# Output of a DFT surrogate for real and hypothetical materials (not simulated directly)

With ML-r²SCAN, we obtain for zinc squarate in I4/mcm (at 300 K) a median speed (heat carriers) of 2.59 km/s.